# Output of a DFT surrogate for materials that may not exist

Crystal; Space group; Method; Result
Cu3Ge2Nb2O12; C2/m; ML-r2SCAN; mean sound speed 4.8 km/s
NbAl3; I4/mmm; ML-r2SCAN; vibrational free energy (600 K) -75 meV/atom
Sn3La2Ag4; C2/m; ML-r2SCAN; reflectance (450 nm) 50 %
Cu8Al7WRu16; P4/mmm; ML-r2SCAN; cohesive energy 5.4 eV/atom
NaTlSrF6; P-31c; ML-r2SCAN; electron mass (along c) 0.9 m_e
Ti23Nb23Se24; C2/m; ML-r2SCAN; interband ε2 (1.5 eV) 26
Ca2Si15As9H5S; Ima2; ML-r2SCAN shifted to the HSE06 gap; refractive index at 589 nm (along c) 3.4
Mg16SbS15; Fmm2; ML-r2SCAN+rVV10; Young's modulus 56 GPa
La4Nd3Ge10IrAu; Pmmm; ML-r2SCAN; states at Fermi level 0.41 per eV per atom
CsSrScF6; Imma; ML-r2SCAN + spin-orbit coupling; conduction spin splitting 0 meV
LaRuB11; C2/m; ML-r2SCAN; universal anisotropy index 0.22
Sr4SiGe2; P321; ML-r2SCAN; distance to the next conduction band 0.1 eV